Surrogate-model predictions

According to surrogate r2SCAN meta-GGA, C migration by the interstitial mechanism in CdTe (F-43m) (zinc-blende, charge -2) has a migration barrier of 0.91 eV.